Machine-learning estimates, not calculations

crystal & functional & separation work [J m-2] \\
\hline
film of Ni₂Ge(001) (Pnma) on HfSi(001) (Pnma) & ML-estimated r2SCAN+rVV10 & 3.79 \\
P63/mmc CuScO2(11-20) on Pm-3m SrTiO3(110) & ML-estimated r2SCAN+rVV10 & 1.47 \\
film of CoPt(001) (P4/mmm) on ZrN(100) (Fm3̄m) & ML-estimated r2SCAN+rVV10 & 2.95 \\
film of Fe(110) (Im3̄m) on PtCoO₂(0001) (R3̄m) & ML-estimated r2SCAN+rVV10 & 5.98 \\